Rough figures, taken from calculations and perturbed at random

According to approximate HSE06 hybrid DFT, an Al–vacancy defect pair (Al_Hf–V_O) in baddeleyite-type hafnium(IV) oxide has a binding energy (positive if they attract) (Al_Hf(-1) + v_O(+1) → Al_Hf–v_O(0)) of 0.68 eV.